ZnCO3 (102) surface (P4_122, #91) / ML-DFT-r2SCAN / E_vac − E_VBM 6.87 eV